Estimated by a model fitted to DFT

- cubic HoHg (110) covered by hexagonal Ta3AlC2 (0001): ML-estimated r2SCAN+rVV10 work of separation 3.3 J/m²
- orthorhombic FeAs2 (010) covered by tetragonal CuGaS2 (103): ML-estimated r2SCAN+rVV10 work of separation 1.02 J/m²
- Ce (111) deposited on Y2Si2O7 (110): ML-estimated r2SCAN+rVV10 (remark: this method failed a lab check: a work of adhesion's change between two substrates) work of separation 1.33 J/m²
- hexagonal BN (0001) covered by cubic Po (100): ML-estimated r2SCAN+rVV10 (remark: this method failed a lab check: work of separation) work of separation 0.42 J/m²
- tetragonal CoPt (100) covered by trigonal Ag2F (01-11): ML-estimated r2SCAN+rVV10 work of separation 2.23 J/m²
- I4/mcm Cr5B3(001) on Pm-3m YbIn(100): ML-estimated r2SCAN+rVV10 work of separation 3.62 J/m²
- hexagonal Ru (10-10) covered by cubic LaMg2 (110): ML-estimated r2SCAN+rVV10 work of separation 3.81 J/m²
- cubic Na2Te (111) covered by cubic YB6 (111): ML-estimated r2SCAN+rVV10 (remark: this method failed a lab check: work of separation) work of separation 0.42 J/m²
- tetragonal TiAlN2 (001) [rock salt (100)] covered by cubic TiRu (111): ML-estimated r2SCAN+rVV10 work of separation 3.3 J/m²
- Fm-3m VH2(111) on Im-3m Fe(100): ML-estimated r2SCAN+rVV10 work of separation 3.65 J/m²
- Pnma AlO2H(100) on R-3m SrNiF6(11-20): ML-estimated r2SCAN+rVV10 work of separation 0.58 J/m²
- R-3m Sb(01-15) on P42/mnm V8N(100): ML-estimated r2SCAN+rVV10 work of separation 2.83 J/m²
- rhombohedral PtCoO2 (0001) covered by cubic Nb (111): ML-estimated r2SCAN+rVV10 work of separation 6.05 J/m²
- trigonal SrMg2As2 (10-11) covered by cubic Fe (100): ML-estimated r2SCAN+rVV10 (remark: this method failed a lab check: work of separation) work of separation 1.25 J/m²
- hexagonal Cd (10-11) covered by tetragonal MoSi2 (001): ML-estimated r2SCAN+rVV10 work of separation 1.63 J/m²
- Fm-3m Ag(110) on Pm-3m YZn(100): ML-estimated r2SCAN+rVV10 work of separation 2.43 J/m²